Estimated by a model fitted to DFT

ML-estimated HSE06 predicts that Be on Al's site next to Sn on La's site in rhombohedral LaAlO3 (R-3c) (remark: shallow levels aren't counted) has a charge-state transition level (+2/+1) under the CBM of 4.78 eV.